Machine-learning estimates, not calculations

With ML-r2SCAN+rVV10, we obtain for Fm-3m Ca(110) on Pm-3m CuAu3(110) a work of separation of 3.4 J/m².

Calculations on cubic NiAl (110) with a hexagonal NbN (10-11) overlayer with ML-r2SCAN+rVV10 yield a work of separation of 3.3 J/m².

Calculations on tetragonal FeGa3 (101) with a cubic LuIr2 (110) overlayer with ML-r2SCAN+rVV10 (remark: this method failed a lab check: work of separation) yield a work of separation of 3.9 J/m².

Calculations on cubic Sr3BiN (110) with a tetragonal NbP (103) overlayer with ML-r2SCAN+rVV10 (remark: this method failed a lab check: work of separation) yield a work of separation of 1.1 J/m².

Calculations on hexagonal MnAs (10-10) with a cubic BaMoO3 (100) overlayer with ML-r2SCAN+rVV10 yield a work of separation of 1.1 J/m².

With ML-r2SCAN+rVV10, we obtain for hexagonal Ti2GaN (10-10) with an orthorhombic Nb3B4 (001) overlayer a work of separation of 3.3 J/m².

With ML-r2SCAN+rVV10, we obtain for tetragonal MgTa2O6 (101) with an orthorhombic Sr3SiO (100) overlayer a work of separation of 1 J/m².

Calculations on cubic Mo (110) with a trigonal Ta2N (10-10) overlayer with ML-r2SCAN+rVV10 yield a work of separation of 4.4 J/m².

With ML-r2SCAN+rVV10, we obtain for P-3m1 Pr2O3(0001) on P-1 Mg2V2O7(001) a work of separation of 1.4 J/m².

With ML-r2SCAN+rVV10, we obtain for Ta(110) on Cu2O(111) (cuprite structure) (remark: this method failed a lab check: a work of adhesion's change between two substrates) a work of separation of 3.6 J/m².

Calculations on Al3Sc (111) on top of Li3PO4 (110) with ML-r2SCAN+rVV10 (remark: this method failed a lab check: a work of adhesion's change between two substrates) yield a work of separation of 0.6 J/m².

With ML-r2SCAN+rVV10, we obtain for cubic HfIr3 (100) with a cubic Po (100) overlayer a work of separation of 2.6 J/m².